Surrogate-model predictions

According to ML-predicted DFT-HSE06, Ga-site Ba paired with a native Ga interstitial in GaN (gallium nitride) has an E_bind (neutral defects, isolated defects minus complex) of 3.32 eV. At the ML-estimated DFT-HSE06 level, Si-site K paired with Si-site Li in α-quartz silica (remark: shallow levels aren't counted) shows a trap level Et − Ev (4-/6-) of 5.51 eV. At the ML-estimated DFT-HSE06 level, F on O's site next to Te on O's site in HfO2 in Pca21 (remark: shallow levels aren't counted) shows a trap level Et − Ev (3+/+) of 1.77 eV. At the surrogate DFT-HSE06 level, N-site Cl paired with N-site O in AlN (aluminum nitride) shows an E_bind (Fermi level in the middle of the gap, isolated defects minus complex) of -0.94 eV. According to ML-estimated DFT-r2SCAN, W migration by the interstitial mechanism in C in Fd-3m (diamond-cubic, charge +1) has a migration barrier of 3.73 eV. According to surrogate DFT-HSE06, W-site Al paired with W-site Ti in 2H-tungsten diselenide (remark: shallow levels aren't counted) has a trap level Et − Ev (-/2-) of 0.56 eV. At the surrogate DFT-HSE06 level, N-site C paired with Be in an interstitial position in beta-silicon nitride (remark: shallow levels aren't counted) shows a trap level Et − Ev (+/-) of 4.4 eV. According to ML-DFT-HSE06, Al on Ga's site next to Si on Zn's site in InGaZnO4 in P2/m (an ordered alloy) has an E_bind (Fermi level at the conduction band minimum, isolated defects minus complex) of 0.01 eV. At the ML-estimated DFT-HSE06 level, Al-site Hf paired with Al-site W in alpha-alumina shows an E_bind (Hf_Al (q = -1) + W_Al (q = -2) → (Hf_Al–W_Al) (q = -3), isolated defects minus complex) of 1.75 eV. At the ML-DFT-HSE06 level, Zr-site Na paired with O on the Zr site in monoclinic zirconia in P21/c shows an E_bind (Na_Zr (q = -3) + O_Zr (q = -1) → (Na_Zr–O_Zr) (q = -4), isolated defects minus complex) of 0.36 eV. According to ML-DFT-HSE06, Ga-site Hf paired with Ga-site Y in monoclinic gallium oxide has an E_bind (neutral defects, isolated defects minus complex) of 0.07 eV. At the estimated DFT-r2SCAN level, diffusion of interstitial C in Ge (germanium) (-2 charge state) shows a migration barrier of 0.64 eV. At the ML-DFT-HSE06 level, C-site Cu paired with Si-site H in 4H-silicon carbide in P63mc shows an E_bind (neutral defects, isolated defects minus complex) of 4.14 eV. At the estimated DFT-HSE06 level, Ca-site Cu paired with F-site S in CaF2 (calcium fluoride) in Fm-3m (remark: shallow levels aren't counted) shows a trap level Et − Ev (3+/2+) of 1.92 eV. At the surrogate DFT-r2SCAN level, vacancy-assisted diffusion of substitutional Na on Mo sites in Mo (molybdenum) shows a migration barrier of 1.57 eV. According to ML-DFT-HSE06, Hf-site Mg paired with Hf-site Sc in HfSiO4 (hafnium silicate) in I41/amd has an E_bind (Fermi level at the conduction band minimum, isolated defects minus complex) of -0.65 eV.